Machine-learning estimates for materials that may not exist (not first-principles results).

We ran ML-r2SCAN on In$_{2}$GeS$_{4}$ (space group No. 62) (T = 300 K) and found that its off-diagonal contribution to lattice thermal conductivity in percent is 9.